crystal & method & remark & VBO (first layer relative to the second layer) [eV] \\
\hline
In$_{0.375}$Al$_{0.625}$As$_{0.6875}$Sb$_{0.3125}$/InAs$_{0.6875}$P$_{0.3125}$ interface on a (001) InP substrate & ML-HSE06 + SOC & this method failed a lab check & 0.1 \\
Al0.875Ga0.125As0.9375Sb0.0625/In0.3125Ga0.6875As0.5Sb0.5 on GaSb(001) & ML-HSE06 + SOC & this method failed a lab check & -0.5 \\
GaAs$_{0.3125}$Sb$_{0.6875}$/In$_{0.875}$Ga$_{0.125}$As$_{0.5625}$Sb$_{0.4375}$ interface on a (001) InP substrate & ML-HSE06 + SOC & this method failed a lab check & -0.1 \\
In$_{0.9375}$Ga$_{0.0625}$Sb/In$_{0.75}$Ga$_{0.25}$Sb interface on a (001) InP substrate & ML-HSE06 + SOC & this method failed a lab check & 0.1 \\
In$_{0.5625}$Ga$_{0.4375}$Sb/In$_{0.8125}$Al$_{0.1875}$As$_{0.3125}$Sb$_{0.6875}$ interface on a (001) GaSb substrate & ML-HSE06 + SOC & this method failed a lab check & 0.2 \\
AlAs0.75P0.25/In0.5Al0.0625Ga0.4375As0.3125P0.6875 on GaAs(001) & ML-HSE06 + SOC & this method failed a lab check & -0.4 \\
Al$_{0.125}$Ga$_{0.875}$As$_{0.625}$Sb$_{0.375}$/Al$_{0.75}$Ga$_{0.25}$As$_{0.6875}$Sb$_{0.3125}$ interface on a (110) AlAs substrate & ML-HSE06 + SOC & this method failed a lab check & 0.4 \\
In$_{0.4375}$Al$_{0.5625}$As/MgSe interface on a (110) GaAs substrate & ML-HSE06 + SOC & this method failed a lab check & 1.7 \\